Machine-learning estimates, not calculations

- tantalum dioxide (110)/neodymium oxide (01-11) interface: ML-predicted r2SCAN+rVV10 (remark: this method failed a lab check: work of separation) ideal work of separation (W$_{sep}$) 1.95 J m-2